Machine-learned estimates follow: all values approximate what the named method would give, and none is a calculation or measurement. Some random noise has been added.

The surrogate r²SCAN value of the relaxed work of separation for the In(101)/TaN(110) (rock salt type) boundary decorated with Cr at 3.7 atoms per nm² (remark: not checked against measurements) is 2.22 J/m².
In this work, the relaxed separation work for Ni(111) deposited over O at an areal density of 13.0 nm^-2 on spinel-structured MgGa2O4(001) (remark: not checked against measurements) at the surrogate r²SCAN level is 0.1 J/m².
Note that the surrogate r²SCAN relaxed film-substrate work of separation for a layer of Bi(0001) on a substrate of zircon-structured ZrSiO4(101) with F at 2.25 monolayer coverage sandwiched between them (remark: not checked against measurements) is 1.31 J/m².
When Ni(111)/Si3N4(0001) (α-silicon nitride type) with an amount of Mn equivalent to 3/4 ML between film and substrate (remark: not checked against measurements) is treated with surrogate r²SCAN, the impurity-modified work of separation is 2.8 J/m².
When the interface between Au(001) and rock salt-structured NaCl(001) containing an amount of H equivalent to 0.56 ML (remark: not checked against measurements) is treated with surrogate r²SCAN, the relaxed film-substrate work of separation is 0.1 J/m².
This section concerns the Cu(111)/rutile-structured RuO2(100) junction incorporating 5.4 atoms of Cr per square nanometre (remark: not checked against measurements), whose relaxed adhesion energy (work per area to split the interface, minimized over which surface keeps the impurity) in surrogate r²SCAN is 1.48 J/m².
[surrogate r²SCAN] The relaxed separation work (lower of the values for leaving the impurity on the film or on the substrate) for ZrO2-ended cubic perovskite-structured BaZrO3(001) coated with Cu(111), with C at a dose of 1.2e15 cm^-2 at the boundary (remark: not checked against measurements) is 0.1 J/m².
The surrogate r²SCAN data give the relaxed work of separation (impurity left on the energetically preferred surface) for the Li(110)/Si3N4(0001) (α-silicon nitride type) junction incorporating 3.9 atoms of H per square nanometre (remark: not checked against measurements) as about 1.8 J/m².
The surrogate r²SCAN functional places the impurity-modified work of separation for Au(111) on SiC(110) (zinc blende type) with 6.4e14 atoms/cm² of S between them (remark: not checked against measurements) at about 0.0 J/m².
Result for the Rh(001)/O-ended delafossite-structured PdCoO2(0001) boundary decorated with 8.5 atoms of Cl per square nanometre (remark: this method has passed no lab check, and failed one on pairs that react), surrogate r2SCAN+rVV10 level, interfacial work of separation: 0.4 J/m².
